Estimates, from a fitted model

Columns: ML-estimated static dielectric constant; ML-estimated Debye temperature Θ_D [K]; ML-estimated bandgap [eV]
SnTi3Tb3CsO12, 77 420 3.2
Li0.49Na0.51NiO2, 12.9 490 0.54
Be0.66Mg0.34S, 7.8 530 4.7
Sc2FeO4, 14.1 550 2.8
FeNb2Ba3O9, 38.5 420 1.8
Ba4PrB3O10, 12.3 320 5.2
ScPrSrO4 (I4/mmm), 23.0 470 5.2
zirconium pyroarsenate (ZrAs2O7) (P21/c), 9.8 430 5.1
Ti0.36Sn0.64PbO3, 560 320 3.3
TaLi12KTe2O15, 11.0 520 4.3
Cu5Lu2Ca2O10, 14.7 390 1.4
Dy3LuO6, 12.1 380 5.1
KNb0.001Ta0.49O3.509, 8.9 260 4.2
Ba2Y0.8Sc0.2NbCe0.016O6.032, 45.6 470 3.8
LiNdBSF5, 8.7 340 4.8
CaNb2Y2O9, 21.5 500 4.2